Formula & Method & Remark & Hole barrier from the first layer into the second [eV] \\
\hline
PbHfO$_{3}$/BaZrO$_{3}$ heterojunction, strained to Ba$_{0.5}$Pb$_{0.5}$Hf$_{0.75}$Ti$_{0.25}$O$_{3}$ (001) & an ML model of a dielectric-dependent hybrid with spin–orbit coupling & this method failed a lab check & 1.08 \\